Wherever a method is named below, the value is a machine-learned estimate of what it would give, not a calculation or measurement. Some random noise has been added.

For reference, the ML-estimated HSE06 neutral-interstitial binding energy for a vacancy whose nearest neighbours include three C in Ge with vanadium at an interstitial site attached is 4.8 eV.
Modelling interstitial Ag next to a Si atom occupying a S lattice site in tungstenite (tungsten(IV) sulfide) (#194) with ML-estimated HSE06, one finds that the pairing energy (positive means attraction) for neutral pair from neutral constituents is 1.5 eV.
For the segregation energy per dopant atom of an extra Cl atom between lattice sites at the VRh (relaxed from COD 1523175)/Si(001) interface (remark: an idealized interface), ML-estimated r²SCAN yields about -2.57 eV.
The ML-estimated r²SCAN result for the relaxed work of separation of the Pd(111)/rhombohedral MoB2-type MoB₂(101̄4) boundary decorated with a sheet density of 2.9e14 S atoms per cm² (remark: not checked against measurements) is 2.6 J/m^2.
Modelling an interstitial Sc atom complexed with Mg at the In position in cubic In2O3 with ML-estimated HSE06, one finds that the binding energy (positive if they attract) (between neutral defects) is 3.8 eV.
According to ML-estimated r²SCAN+rVV10, the interfacial work of separation (both surfaces relaxed, impurity retained by the one that binds it more strongly) for Rh(111) bonded to calcite-type CaCO₃(101̄4) with H at 0.69 monolayer coverage in between (remark: this method failed a lab check: a work of adhesion's change between two substrates) equals 0.5 J/m^2.
